Estimated by a model fitted to DFT

Q: What does ML-estimated HSE06 give for Mn(i) [+2] in Al2O3 (R-3c) (corundum)?
A: The energy barrier for diffusion (excluding formation) is 3.35 eV.